ML estimates

When Hf$_{4}$AlC$_{2}$Sb (P$\bar{6}$m2) is calculated with ML-r2SCAN meta-GGA, the ρλ product along the best axis is 12.4 ×10⁻¹⁶ Ω m².

When TiTa$_{2}$Mo$_{6}$ (P$\bar{3}$1m) is calculated with ML-r2SCAN meta-GGA, the ρλ product along the best axis is 7.8 ×10⁻¹⁶ Ω m².

We ran ML-r2SCAN meta-GGA on DyV$_{2}$Ge$_{2}$ (I4/mmm) and found that its ρλ product along the best axis is 18.7 ×10⁻¹⁶ Ω m².

We ran ML-r2SCAN meta-GGA on Y$_{2}$ScRh$_{4}$Al (Cmmm) and found that its ρλ product along the best axis is 23.2 ×10⁻¹⁶ Ω m².

When LaY$_{3}$V$_{3}$Si (Pnma) is calculated with ML-r2SCAN meta-GGA, the ρλ product along the best axis is 28.6 ×10⁻¹⁶ Ω m².

When Hf$_{8}$Mg$_{2}$Ti$_{5}$Fe$_{5}$ (C2/m) is calculated with ML-r2SCAN meta-GGA, the ρλ product along the best axis is 17.1 ×10⁻¹⁶ Ω m².

When Ca$_{2}$La$_{4}$Mg$_{3}$Fe$_{3}$Co$_{6}$As$_{12}$ (P4mm) is calculated with ML-r2SCAN meta-GGA, the ρλ product along the best axis is 30.5 ×10⁻¹⁶ Ω m².

When Ag$_{4}$Sn$_{2}$GeTe$_{7}$ (R$\bar{3}$m) is calculated with ML-r2SCAN+rVV10, the ρλ product along the best axis is 25.8 ×10⁻¹⁶ Ω m².

When Sc$_{5}$HfAu$_{2}$ (Amm2) is calculated with ML-r2SCAN meta-GGA, the ρλ product along the best axis is 19.3 ×10⁻¹⁶ Ω m².

We ran ML-r2SCAN meta-GGA on Ba$_{3}$Pt$_{8}$Au (R3m) and found that its ρλ product along the best axis is 15.1 ×10⁻¹⁶ Ω m².

When Ca$_{9}$La$_{3}$N$_{2}$ (P$\bar{3}$m1) is calculated with ML-r2SCAN+rVV10, the ρλ product along the best axis is 38.0 ×10⁻¹⁶ Ω m².

When CuAu$_{4}$Zn (C2/m) is calculated with ML-r2SCAN meta-GGA, the ρλ product along the best axis is 8.6 ×10⁻¹⁶ Ω m².